crystal & space group & theory & predicted band gap [eV] \\
\hline
orthorhombic UMnCd$_{2}$O$_{6}$ & C222$_{1}$ & ML-HSE & 2.20 \\